Learned estimates of DFT results for possibly hypothetical materials (not simulated directly):

ML-r2SCAN run on tetragonal W3Bi (I4/mmm) finished: interband ε2 at 0.75 eV = 26.1
ML-r2SCAN run on hexagonal LaYSi3HPd5 (P-6m2) finished: reflectivity at 450 nm = 41.2 %
ML-r²SCAN+rVV10 run on Mo (110)–α-silicon nitride-structured Si3N4 (10−10) interface finished: film–substrate separation = 1.89 angstrom
ML-r²SCAN+U run on tetragonal BiNiAlF6 (P4/mnc) finished: largest sphere-integrated spin magnetisation = 1.71 Bohr magnetons
ML-r2SCAN run on hexagonal Hf7Cu3 (P6_3mc) finished: C44 = 37.5 GPa
ML-r2SCAN run on monoclinic Al2Zr2O7 (P2_1/c) finished: optical reflectivity at photon energies below Eg = 0.095
ML-r²SCAN+U+rVV10 run on rhombohedral Mn3Fe4Bi3F30 (R-3m) finished: longitudinal wave speed cL = 4.59 km/s
ML-r²SCAN + spin-orbit coupling run on tetragonal Pb2BeSi2O7 (P-42_1m) finished: valence-band spin splitting = 0.48 meV
ML-r²SCAN+rVV10 run on Ta2C (01-11) (P-3m1)/Ba3GeO (010) (Pnma) finished: dipole potential step across the interface = 2.53 eV
ML-r²SCAN with HSE06 band edges run on Co2Si on InP(001) (remark: this method failed a lab check) finished: Schottky barrier to the valence band = 0.96 eV
ML-r2SCAN run on tetragonal Al4V3Ni12Rh9 (P4/mmm) finished: cohesion energy = 5.15 eV per atom
ML-r²SCAN shifted to the HSE06 gap run on tetragonal potassium pertechnetate (KTcO4) (I4_1/amd) finished: zero-frequency electronic birefringence Δn(0) = 0.0159
ML-r²SCAN+rVV10 and r²SCAN run on monoclinic SnH5C2SbO3 (Cc) finished: max. e31,f (clamped film) = 0.219 C/m2
ML-r2SCAN run on tetragonal cadmium aluminum selenide (CdAl2Se4) (I-4) finished: αe = 26.1 Å³ per formula unit
ML-r2SCAN run on Sc2Pd3In2 (R-3m) finished: interband ε2 at 5 eV = 9.1
ML-r2SCAN run on (1 1 0)-oriented monoclinic KYMo2O8 surface (P2/c) finished: energy of occupied surface states above the valence band maximum = 0.268 eV